Predictions of a model fitted to DFT (not calculations):

At the ML-r2SCAN+rVV10 with HSE06 band edges level, 3C-Ag(111)/orthorhombic InGaN2(010) [wurtzite (10-10)] (remark: this method failed a lab check) shows a Schottky barrier to the conduction band of 0.35 eV.
According to ML-r2SCAN+rVV10 with HSE06 band edges, orthorhombic NiSi(001)/hexagonal AlN(10-10) (remark: this method failed a lab check) has a Schottky barrier to the conduction band of 2.64 eV.
According to ML-r2SCAN+rVV10 with HSE06 band edges, cubic TiN(100)/high-temperature BaSiO3(001) (remark: this method failed a lab check) has a Schottky barrier to the conduction band of 1.02 eV.
According to ML-r2SCAN+rVV10 with HSE06 band edges, tetragonal CuAu(101)/cubic ZnSe(110) (remark: this method failed a lab check) has a Schottky barrier to the conduction band of 0.96 eV.
At the ML-r2SCAN+rVV10 with HSE06 band edges level, hexagonal MoN(10-10)/cubic CdSe(110) (remark: this method failed a lab check) shows a Schottky barrier to the conduction band of -0.25 eV.
At the ML-r2SCAN+rVV10 with HSE06 band edges level, TiAl3-type NbGa3(101)/cubic AlAs(111)A (remark: this method failed a lab check) shows a Schottky barrier to the conduction band of 0.87 eV.
According to ML-r2SCAN+rVV10 with HSE06 band edges, Cu3Au-type NbIr3(110)/tetragonal BaTiO3(110) (remark: this method failed a lab check) has a Schottky barrier to the conduction band of 0.17 eV.
At the ML-r2SCAN+rVV10 with HSE06 band edges level, tetragonal Ta2Ni(101)/cubic GaN(110) (remark: this method failed a lab check) shows a Schottky barrier to the conduction band of 0.73 eV.
According to ML-r2SCAN+rVV10 with HSE06 band edges, hexagonal Cd(0001)/orthorhombic Ca2Ga2O5(010) (remark: this method failed a lab check) has a Schottky barrier to the conduction band of 0.80 eV.
At the ML-r2SCAN+rVV10 with HSE06 band edges level, I4/mmm MoSi2(101) on P42/mnm SnO2(100) (remark: this method failed a lab check) shows a Schottky barrier to the conduction band of -0.40 eV.
At the ML-r2SCAN+rVV10 with HSE06 band edges level, cubic LaRh2(110)/monoclinic TiS3(001) (remark: this method failed a lab check) shows a Schottky barrier to the conduction band of 0.13 eV.
According to ML-r2SCAN+rVV10 with HSE06 band edges, MgCu2-type ScNi2(110)/orthorhombic Ag2BaSnS4(001) (remark: this method failed a lab check) has a Schottky barrier to the conduction band of 0.72 eV.
At the ML-r2SCAN+rVV10 with HSE06 band edges level, rock-salt NbN(100)/InSe(0001) [P63/mmc] (remark: this method failed a lab check) shows a Schottky barrier to the conduction band of -0.24 eV.
At the ML-r2SCAN+rVV10 with HSE06 band edges level, D8m W5Si3(101)/chalcopyrite-type CuPN2(100) (remark: this method failed a lab check) shows a Schottky barrier to the conduction band of 2.14 eV.
At the ML-r2SCAN+rVV10 with HSE06 band edges level, orthorhombic ScGe2(010)/orthorhombic perovskite BaTiO3(010) (remark: this method failed a lab check) shows a Schottky barrier to the conduction band of 0.14 eV.
According to ML-r2SCAN+rVV10 with HSE06 band edges, anti-ThCr2Si2-type Gd2BiO2(103)/orthorhombic Si2CN4(100) (remark: this method failed a lab check; 4f levels left out) has a Schottky barrier to the conduction band of 3.01 eV.
According to ML-r2SCAN+rVV10 with HSE06 band edges, pyrochlore Bi2Ru2O7(100)/tetragonal BiOF(001) (remark: this method failed a lab check) has a Schottky barrier to the conduction band of 0.99 eV.
At the ML-r2SCAN+rVV10 with HSE06 band edges level, cubic Ca(111)/rhombohedral Sb2Te2Se(0001) (remark: this method failed a lab check) shows a Schottky barrier to the conduction band of -0.34 eV.
According to ML-r2SCAN+rVV10 with HSE06 band edges, R-3m PtCoO2(11-20) on R-3c LaAlO3(0001), fit 3 (remark: this method failed a lab check) has a Schottky barrier to the conduction band of 2.12 eV.
At the ML-r2SCAN+rVV10 with HSE06 band edges level, ζ-Fe2N-type W2C(101)/rhombohedral InGaZnO4(11-20) (remark: this method failed a lab check) shows a Schottky barrier to the conduction band of -0.03 eV.
According to ML-r2SCAN+rVV10 with HSE06 band edges, orthorhombic Ni2Si(101)/cubic InP(111)B (remark: this method failed a lab check) has a Schottky barrier to the conduction band of 0.50 eV.
At the ML-r2SCAN+rVV10 with HSE06 band edges level, hexagonal V2AlC(0001)/orthorhombic TlAgTe(001) (remark: this method failed a lab check) shows a Schottky barrier to the conduction band of 0.39 eV.
At the ML-r2SCAN+rVV10 with HSE06 band edges level, orthorhombic Ir3Si4(100)/orthorhombic Sr2PdO3(001) (remark: this method failed a lab check) shows a Schottky barrier to the conduction band of 0.40 eV.
According to ML-r2SCAN+rVV10 with HSE06 band edges, cubic CoSi(111)/orthorhombic Sr2Si(010) (remark: this method failed a lab check) has a Schottky barrier to the conduction band of 0.39 eV.